These calculated values have been blurred a little, so none is exact.

If approximate HSE06 is used for interstitial Ga diffusion in wurtzite beryllium oxide (1+ charge state), the resulting migration barrier (within the (0 0 1) plane) is 1.72 eV.
We consider interstitial Ru diffusion in garnet YAG (4+ charge state, unpaired electrons: 2) (remark: In r2SCAN a form with the displaced host atom further from the guest, or the host further rearranged, lies up to 0.2 eV below the lowest compact form), for which the approximate HSE06 migration barrier (in all three dimensions) is 1.62 eV.
Applied to migration of the C(O)–V(O) pair in α-quartz germania (neutral charge state, unpaired electrons: 2), approximate r2SCAN gives the migration barrier (in all three dimensions) as about 3.3 eV.
For interstitial Ta diffusion in α-quartz germania (5+ charge state) (remark: r2SCAN's barrier changed by +0.38 eV from the smaller supercell to the larger, so it may not be converged in the cell's size), we find the approximate r2SCAN migration barrier (in all three dimensions) to be about 1.81 eV.
At the approximate HSE06 level, the migration barrier (along [0 1 0]) for interstitial F diffusion in ordered crystalline IGZO (1- charge state) is 1.14 eV.
Method: approximate r2SCAN; property: migration barrier (in all three dimensions); structure: interstitial P diffusion in bixbyite yttria (5+ charge state) (remark: r2SCAN's barrier changed by -0.50 eV from the smaller supercell to the larger, so it may not be converged in the cell's size); value: 2.72 eV.
In the approximate HSE06 description of interstitial P diffusion in aluminum arsenide (AlAs) (1- charge state), the migration barrier (in all three dimensions) is about 1.1 eV.
